germanium selenide (Pnma, No. 62), diffusion of interstitial Ge, ion charge: 2, path: the easiest by ML-r2SCAN+rVV10 on a learned potential's paths → barrier height for migration 0.33 eV
potassium germanyl phosphate (C2/c, No. 15) by ML-DFT (r2SCAN) → formation enthalpy -2.22 eV/atom
ordered Sn₀.₅Si₀.₅I₄ (P2₁3, No. 198) by ML-r2SCAN+rVV10 → formation enthalpy -0.40 eV/atom
a-La₀.₆Ta₀.₄O₁.₉/Ge interface by ML-r2SCAN with hybrid band edges (remark: a learned potential made the glass; this method failed a lab check) → electron injection barrier 2.66 eV